ML-r2SCAN+rVV10 predicts that potassium tin phosphide (KSnP) (No. 186) has a vibrational free energy F$_{vib}$ at T = 600 K of -178 meV atom⁻¹.
ML-r2SCAN+U shifted to the HSE06 gap predicts that Co7V6O19 (P-1) has an estimated blueshift of the absorption onset from the bandgap of 0.074 eV.